Machine-learning estimates, not calculations

ML-HSE06 predicts that substitutional magnesium on the silicon sublattice next to nitrogen substituting for carbon in 3C-SiC has a binding energy for Mg_Si(-1) + N_C(+1) → Mg_Si–N_C(0) of 1.58 eV.
estimated HSE06 predicts that As substituting for W beside substitutional As on the Se sublattice in bulk 2H-WSe2 has a complex binding energy, As_Se(-1) + As_W(0) → As_Se–As_W(-1) of 0.11 eV.